Estimates, from a fitted model

For each compound: ML-estimated bandgap [electronvolts]; ML-estimated electronic dielectric constant
LaAgSe4Si: 2.45, 7.3
Ag2Hg3Ge2Se8: 1.23, 9.0
Sr0.16Ni2.84TeO6: 2.74, 4.29
Eu0.1Gd0.9H3O3: 5.56, 3.35
I0.012Li0.188CdP2: 1.76, 8.8
H3SCl (P2_1/c, #14): 5.92, 2.70
K2InGaTe4: 1.65, 6.6
Ga0.98Ir0.02Sb: 0.67, 14.8
Cu4P2Br3: 1.98, 6.5
K0.95Rb0.05YTe2 (R-3m, #166): 2.43, 5.9
Mg3CaH3O3F3: 7.32, 2.37
WLaDy3O9: 3.62, 4.28
Ga4Li3SbP4: 1.61, 9.1
KLa0.7Ga0.3Te2: 1.89, 5.9
Na2.95Li0.05BN2: 2.88, 2.98
SrMgGeSe4: 2.41, 5.5
Ge0.3Si0.7P: 1.52, 9.8
Sr0.7Ca0.3O: 5.86, 3.47
Ga2SiGe2TeS6: 2.32, 6.6
Er3Ba0.46Zn0.04SiS7: 2.79, 6.0
ZnY2S4: 2.78, 5.3
CdMnSe2: 2.44, 5.9
KFeW2O8 (P2/c, #13): 2.31, 3.96
Mn2Al3.68In0.32Si5O18: 5.40, 2.39